ML estimates for possibly hypothetical materials (not first-principles results).

We ran ML-r²SCAN on a Mg2CuAl3(11-26) slab in R-3m and found that its surface energy γ is 1.01 J m⁻².
We ran ML-r²SCAN on a KLa2AuO4(0001) slab in P-3m1 and found that its surface energy γ is 0.65 J m⁻².